Estimates, from a fitted model

Columns: ML-estimated Debye temperature [kelvins]; ML-estimated Young's modulus [GPa]; ML-estimated enthalpy of formation ΔH_f [eV/at.]; ML-estimated atomic volume [Å³]; ML-estimated thermal conductivity κ [W m⁻¹ K⁻¹]
Fe2PSe4: 206 47.5 -0.33 21.7 2.7
Bi2Pt2Ce: 161 83 -0.73 23.8 6.8
AlTe3: 164 29.0 -0.38 32.4 1.4
Tm2Pd3Si5 (Ibam): 362 172 -0.8 16.42 12
Zr2SbSe: 309 145 -1.2 21.7 10
SrCu2(VO4)2: 375 82 -2.1 12.98 2.1
Nd3As6Pd20: 231 109 -0.65 16.52 15
Sb2.4Ta1.6Te9Br4O: 139 29.4 -0.47 31.4 0.62
PdC: 352 158 0.23 11.51 26
PdIn2: 224 80 -0.48 20.9 90
monoclinic HTbW2O8 (C2/c, #15): 335 110 -2.5 11.89 2.6
BTe2Cl: 161 24.0 -0.31 27.0 2.2
Y9In2SiP: 270 94 -0.68 27.0 1.1
BaSr3PtO6: 360 133 -2.5 15.37 1.7
Ga3LaN2: 347 133 -0.73 16.18 11
Cr6ScO6: 539 189 -2.1 10.80 4.2
CoCaGe: 318 90 -0.47 19.27 18
RhMn2Al: 405 191 -0.51 13.80 9
BiTa3: 228 180 -0.01 19.10 5.5
tetragonal Zr2HfSi4 (I4/mmm, #139): 481 241 -0.8 16.97 21
AlSm4LaO9: 405 161 -3.8 14.91 1.7
CuDyBaTe3: 180 52 -1.4 30.6 1.0
Mg2Rh (Pnma): 343 96 -0.40 17.12 54
Te5PdF: 172 44.8 -0.42 26.9 4.2